Cu<sub>5</sub>Te<sub>2</sub>Zn (I4/mmm) | ML-r2SCAN meta-GGA | ρ·λ: 14.4 ×10⁻¹⁶ Ω m²
La<sub>7</sub>Tl<sub>3</sub>InPd<sub>7</sub> (P-4m2) | ML-r2SCAN meta-GGA | ρ·λ: 26.3 ×10⁻¹⁶ Ω m²
As<sub>9</sub>Co<sub>2</sub>P<sub>4</sub> (P4/mbm) | ML-r2SCAN meta-GGA | ρ·λ: 46.6 ×10⁻¹⁶ Ω m²
TiRu<sub>3</sub>B<sub>4</sub> (Pmn2<sub>1</sub>) | ML-r2SCAN meta-GGA | ρ·λ: 20.2 ×10⁻¹⁶ Ω m²